I41/amd Sn(101) on Pmna PdP2O6(010) | ML-r2SCAN+rVV10 with HSE06 band edges (remark: this method failed a lab check) | Schottky barrier height for electrons 2.05 eV
Y2C(10-14) on AlGaAs2(001) [zincblende (100)] | ML-r2SCAN+rVV10 with HSE06 band edges (remark: this method failed a lab check) | Schottky barrier height for electrons 0.72 eV
In(101) on BiPO4(10-10) | ML-r2SCAN+rVV10 with HSE06 band edges (remark: this method failed a lab check) | Schottky barrier height for electrons 1.38 eV
Lu(10-10) on monoclinic Al2O3(100) | ML-r2SCAN+rVV10 with HSE06 band edges (remark: this method failed a lab check) | Schottky barrier height for electrons 1.28 eV